Estimates, from a fitted model

Columns: ML-estimated high-frequency dielectric constant; ML-estimated static permittivity
Sc3AsTe3 11, 20
SnN 9, 21
Y2VO5 4.1, 14
AsCl5 3.4, 4.6
RbFeSb 10, 13
Rb2Zn9SiP8 8, 14
Li2.7As0.8Se0.2 (space group Fm-3m, No. 225) 6.1, 12
LuSbS4 7.1, 18
MgN6 2.8, 5.1
Ca2Mo2S7 6.8, 13
TiTbO3 4.4, 15
Al0.77In0.23N 4.6, 10
Sn7S12 (space group P-1, No. 2) 8.0, 17
PdC2 9, 11
Sn(WO4)2 3.2, 9
Sr4TeAsP 7.1, 20
Tl4Sn5As8Se24 10, 33
HgSb2Te4 33, 120
B0.064Al0.576In0.13Ga0.23N 4.6, 10
Sr3Al3P5 7.3, 14
CaGeP2 9, 18